Machine-learning estimates, not calculations

Formula, Space group, Case, Theory, Result
bixbyite In2O3, Ia-3, Mg on In's site next to interstitial O, surrogate HSE06 hybrid DFT, binding energy (positive if they attract) (Mg_In(0) + O_i(+1) → Mg_In–O_i(+1)) 1.58 eV
indium gallium zinc oxide, "P2/m, monoclinic", "(Al_Zn–Zr_Ga) defect complex, atomically ordered alloy", surrogate HSE06 hybrid DFT, binding energy (positive if they attract) (Al_Zn(+1) + Zr_Ga(+1) → Al_Zn–Zr_Ga(+2)) -0.23 eV
c-boron monoarsenide, -, (Se_As–F_i) defect complex, ML-predicted HSE06 hybrid DFT, binding energy (positive if they attract) (Se_As(+1) + F_i(-1) → Se_As–F_i(0)) 0.82 eV
zirconium(IV) silicate, "I41/amd, tetragonal", (Sn_Zr–Na_i) defect complex, ML-predicted HSE06 hybrid DFT, binding energy (positive if they attract) (between neutral defects) 1.64 eV
m-zirconium(IV) oxide, -, (Ga_Zr–N_i) defect complex, ML-estimated HSE06 hybrid DFT, binding energy (positive if they attract) (Fermi level at mid-gap) 0.97 eV
germanium, -, (B_Ge–Zn_Ge) defect complex, surrogate HSE06 hybrid DFT, binding energy (positive if they attract) (Fermi level at the conduction band's bottom) -0.6 eV
α-aluminum(III) oxide, -, (Fe_Al–Zn_Al) defect complex, surrogate HSE06 hybrid DFT, binding energy (positive if they attract) (Fe_Al(-2) + Zn_Al(-1) → Fe_Al–Zn_Al(-3)) -0.78 eV
monoclinic HfO2, P21/c, Ba on Hf's site next to Sr on Hf's site, estimated HSE06 hybrid DFT, binding energy (positive if they attract) (Ba_Hf(0) + Sr_Hf(-2) → Ba_Hf–Sr_Hf(-2)) 1.03 eV